MgZnSSe [R3m]
functional: ML-r2SCAN meta-GGA
mean lattice thermal conductivity with one isotope of each element at 300 K by the Boltzmann equation in r2SCAN: 18.3 W/(m K)

amorphous HfSiO<sub>4</sub> with a TaSi overlayer
functional: ML-r2SCAN meta-GGA
remark: a learned potential made the glass; this method failed a lab check
effective work function: 4.34 eV

amorphous Ta62Hf32Ti6 oxide
functional: ML-r2SCAN meta-GGA
remark: a learned potential made the glass
static dielectric constant: 18.6

hexagonal NiPtAs [P-62m, No. 189], (10-10) face
functional: ML-r2SCAN meta-GGA
work function: 4.92 eV

Y6S11 [P2/c]
functional: ML-r2SCAN+rVV10 and HSE06
electronic permittivity: 7.09

orthorhombic Ba<sub>2</sub>Au<sub>5</sub>Bi<sub>3</sub> [Ibam, No. 72], (001) face
functional: ML-r2SCAN meta-GGA
work function: 3.70 eV

orthorhombic Sc<sub>3</sub>MgPt<sub>2</sub> [Pmc2<sub>1</sub>, No. 26], neutral Pt vacancy defect (Vac<sub>Pt</sub>), Pt-rich growth conditions
functional: ML-r2SCAN meta-GGA
defect formation energy: 3.54 eV

orthorhombic Sr<sub>3</sub>AlP<sub>3</sub> [Cmce, No. 64], P on the Al site (P<sub>Al</sub>)
functional: ML-r2SCAN+rVV10 with HSE06 band edges
remark: further charges may be stable
transition level above valence band (0/-1): 1.63 eV

rhombohedral Ba<sub>6</sub>YFe(BO<sub>3</sub>)<sub>6</sub> [R-3, No. 148], (3-1-21) face, from the bulk band edges
functional: ML-r2SCAN+U
ionization energy: 5.42 eV

monoclinic Na<sub>3</sub>TcN<sub>3</sub> [P2<sub>1</sub>/c, No. 14], H interstitial defect (H<sub>i</sub>)
functional: an ML model of the study of a defect (r2SCAN, against HSE06's band edges)
remark: further charges may be stable
defect's formation energy in mid-gap, under the growth that favours it: 1.09 eV

YRuSb [I4/mmm]
functional: ML-DFT (PBEsol)
predicted band gap: 0.00 eV

orthorhombic KCaBiF<sub>6</sub> [Cmcm, No. 63], (131) face, from the bulk band edges
functional: ML-r2SCAN meta-GGA
ionization energy: 7.29 eV

monoclinic Li<sub>5</sub>AlTe<sub>4</sub> [P2<sub>1</sub>/m, No. 11], (001) face, from the bulk band edges
functional: ML-HSE06 hybrid DFT
ionization energy: 4.97 eV

triclinic Ca<sub>8</sub>Tl<sub>8</sub>Te<sub>3</sub>S<sub>9</sub> [P1, No. 1], temperature: 300
functional: ML-r2SCAN meta-GGA
mean lattice thermal conductivity with one isotope of each element at 300 K by the Boltzmann equation in r2SCAN: 0.59 W/(m K)

tetragonal CaTmTi<sub>5</sub>CrSi<sub>2</sub>O<sub>18</sub> [P-42m, No. 111]
functional: ML-r2SCAN+U
mean electron mass: 2.10 m_e

B1 NaI(100)/hexagonal CaAgP(10-10) junction
functional: ML-r2SCAN+rVV10
remark: this method failed a lab check
work of separation: 0.65 J/m²